Machine-learning estimates, not calculations

| compound | system | functional | remark | result |
|---|---|---|---|---|
| sapphire (Al2O3) | first-neighbour pair formed by a vacancy on the Al sublattice and Sr at a site normally held by Al | surrogate HSE06 | shallow levels aren't counted | ε(+1/0) − E_V 1.2 eV |
| bixbyite Sc2O3 | diffusing As interstitials in charge state +3 | estimated r2SCAN | - | rate-limiting migration barrier 1.94 eV |
| rock-salt MgO | Ti on Mg's site next to Y on Mg's site | estimated HSE06 | - | association energy for Ti_Mg(0) + Y_Mg(+1) → Ti_Mg–Y_Mg(+1) 0.23 eV |
| fcc Au | Hf_Au bound to a nearest-neighbour Au vacancy | surrogate r2SCAN | - | migration barrier 0.74 eV |